Q: What does ML-r2SCAN+U on a learned potential's paths give for dysprosium vacancy diffusion in pyrochlore dysprosium ruthenate (ion charge: 3, path: the easiest)?
A: The migration energy barrier is 2.49 eV.

Q: What does ML-r2SCAN+rVV10 on a learned potential's paths give for Br migration by the interstitial mechanism in C14H9BrN4O (C2/m) (charge: 2, path: the easiest)?
A: The migration energy barrier is 0.66 eV.